Values estimated by a neural network for materials that may not exist (not calculations):

When Li₄BaCl₆ (Cmcm, #63) is calculated with ML-r2SCAN+rVV10 (remark: without LO-TO splitting), the top zone-centre optical mode is 373 cm-1.